Properties predicted by machine learning for materials that may not exist:

Formula, Space group, Theory, Hole density-of-states effective mass [m_0]
Na5Ti2Si2O9(VO4), P-1, ML-DFT (r2SCAN), 10.2
BaMn2AsP, I4mm, ML-DFT (r2SCAN), 2.03
SiB32H32NO2, P1, ML-r2SCAN+rVV10, 9.6
La6NiGe2S14, P3, ML-DFT (r2SCAN), 3.9
ZnNi2O4, Cm, ML-r2SCAN+U, 2.44
K2Pb(SH)6, R-3, ML-DFT (r2SCAN), 5.7
Np5LiCl12, C2/m, ML-r2SCAN+rVV10, 10.8
Ag4(AsO4)3, P-1, ML-DFT (r2SCAN), 7.1
Sr2GaAlS5, Cmc21, ML-DFT (r2SCAN), 2.60
SrThF6, Fm-3m, ML-DFT (r2SCAN), 24.6
KTeAs2I3O15, P3m1, ML-DFT (r2SCAN), 5.8
BaSrCr2Ga2O8, Imm2, ML-DFT (r2SCAN), 8.7
C10H18O6, P21/c, ML-r2SCAN+rVV10, 9.9
Na2MgSiO4, Pc, ML-DFT (r2SCAN), 10.4
Ge18H19NO, P-1, ML-r2SCAN+rVV10, 2.36
ZnBeS2, Pmc21, ML-DFT (r2SCAN), 1.21